- Nb2Pb6S3O16F8 (space group I-42m, No. 121): ML-r2SCAN and HSE06 high-frequency polarizability α∞ 46.6 Å³ per formula unit